To the reader: each result here is what a machine-learned model estimates the named functional would give, not a calculation or measurement. Some random noise has been added.

The ML-estimated HSE06 data give the defect binding energy (pair and separate parts all uncharged, positive means bound) for the nearest-neighbour configuration of the Mo_i defect and substitutional Na on the Si site in 4H-SiC as 5.00 eV.
For a system consisting of the PdCoO2/Si(111) heterointerface hosting an interstitial O atom (remark: an idealized interface), the ML-estimated r2SCAN interfacial dopant segregation energy is -2.15 eV.
The table lists the ML-estimated HSE06 binding energy (drop in energy from two distant neutral defects to one neutral pair) for a complex of the Ta_Ga substitutional defect and B at an interstitial site at nearest-neighbour separation in GaP as about 2.3 eV.
Density functional theory with ML-estimated r2SCAN puts the relaxed film-substrate work of separation for a layer of Ir(111) on a substrate of rutile-type OsO2(110) with 6.6 atoms/nm² of B sandwiched between them (remark: not checked against measurements) at about 2.75 J/m2.
Our ML-estimated r2SCAN+rVV10 estimate of the work of separation for a film of Pt3Sn(111) on rock salt-type TiC(001) with S at 3/4 monolayer coverage at the interface (remark: this method has passed no lab check, and failed one on pairs that react) is about 0.73 J/m2.
System: one Hf atom in an interstitial position next to a single Sc interstitial in wurtzite ZnO; functional: ML-estimated HSE06; pair binding energy (neutral charge states, negative if unbound): -0.4 eV.
If ML-estimated r2SCAN+rVV10 is used for a film of Ni(001) on ZrO2(101) (tetragonal zirconia structure) with H at a coverage of 1/2 ML at the interface (remark: this method failed a lab check: a work of adhesion's change between two substrates), the resulting relaxed separation work (lower of the values for leaving the impurity on the film or on the substrate) is 1.1 J/m².
With the ML-estimated HSE06 functional, the binding energy (neutral pair relative to its separate neutral parts, positive if bound) for the nearest-neighbour pair of the Cu interstitial and substitutional Sb on the Si site in Si2N2O (Cmc21) works out to 0.9 eV.
With the ML-estimated HSE06 functional, the pair dissociation energy (energy needed to split the neutral pair into isolated neutral defects) for the Ru interstitial next to one Zr atom in an interstitial position in silicon works out to about 1.27 eV.
In ML-estimated r2SCAN, the work of separation (relaxed, with the impurity staying on whichever surface gives the lower energy) associated with an interface holding C at 0.31 monolayer coverage between Re(0001) and wurtzite-type AlN(11-20) (remark: not checked against measurements) is 1.92 J/m².
Question: For the 1NN complex of one Ge atom in place of a host Al atom with O at an interstitial site in AlN, what is the pair binding energy (neutral charge states, negative if unbound) in ML-estimated HSE06? Answer: 3.5 eV.
As for bulk 2H-WSe2 with the Ti interstitial sitting right next to Au at an interstitial site, the neutral-state binding energy with ML-estimated HSE06 comes out at 0.65 eV.
